Values estimated by a neural network for real and hypothetical materials:

Calculations on vacancy-mediated Sn self-diffusion in SnTi<sub>2</sub>O<sub>6</sub> in No. 15 (ion charge: 2, path: the easiest) with ML-HSE06 on a learned potential's paths yield a migration barrier E<sub>m</sub> of 1.98 eV. Calculations on Ge<sub>i</sub> diffusion in CoPdGe<sub>4</sub> in No. 123 (path: the easiest) with ML-r2SCAN on a learned potential's paths yield a migration barrier E<sub>m</sub> of 0.33 eV.